Note: every value here is a machine-learned estimate of the named method's result; none was calculated or measured. Some random noise has been added.

For In on the Si sublattice at the buried interface of Mg-covered Si(111) (remark: an idealized interface), the segregation energy per atom (most stable interface position minus a position inside the semiconductor) expected from ML-estimated r2SCAN is -1.66 eV.
ML-estimated HSE06 | a defect pair in monolayer MoSe2 with Br on the Se sublattice next to vanadium occupying one Mo site | defect-pair binding energy (all species neutral, positive for attraction) | 1.88 eV
The ML-estimated HSE06 result for the pair binding energy of SiGe (F-43m) with one Sb atom in place of a host Si atom sitting right next to an extra Zn atom between lattice sites (remark: all defects neutral) is about 0.5 eV.
The ML-estimated HSE06 number for the pair binding energy (neutral charge states, negative if unbound) of a defect pair in SiGe with one Sb atom in place of a host Ge atom next to an interstitial W atom is 0.3 eV.
The short answer is that the ML-estimated r2SCAN work of separation (relaxed, with the impurity staying on whichever surface gives the lower energy) for the Au(001)/NaF(001) (rock salt structure) stack with Cl at 10.5 atoms per nm² between the layers (remark: not checked against measurements) is 0.1 J/m2.
In ML-estimated HSE06, the pair stabilization energy (energy saved by combining two neutral defects into a neutral complex) associated with Br substituting for As and one Cl atom in an interstitial position in adjacent positions in the zinc-blende GaAs lattice is about 2.3 eV.
With exchange and correlation described by ML-estimated r2SCAN+rVV10, the relaxed film-substrate work of separation for the interface between Pd(111) and rutile-type TiO2(101) containing H impurities at 6.0e14 cm⁻² (remark: this method failed a lab check: a work of adhesion's change between two substrates) is about 0.61 J/m².
For a system consisting of the nearest-neighbour configuration of an interstitial Zr atom and Ti occupying one Ga site in GaP, the ML-estimated HSE06 neutral complex binding energy is about 1.21 eV.
The ML-estimated r2SCAN value of the interfacial work of separation for Fe(110) in contact with rock salt-type NaCl(110) across an interface containing an amount of Al equivalent to 0.33 ML (remark: not checked against measurements) is 0.2 J/m2.
The ML-estimated HSE06 value of the defect-pair binding energy (all species neutral, positive for attraction) for the nearest-neighbour configuration of Br substituting for Se and an adsorbed Pt atom in monolayer WSe2 is about 0.4 eV.
ML-estimated HSE06 | Sb on the P sublattice with the Co_i defect as its nearest neighbour in InP (F-43m) | binding energy (drop in energy from two distant neutral defects to one neutral pair) | -0.15 eV
Checked the ML-estimated r2SCAN segregation energy per atom (most stable interface position minus a position inside the semiconductor) for an extra Cr atom between lattice sites where Rh2Si meets Si(110) (remark: an idealized interface) and got about -1.44 eV.
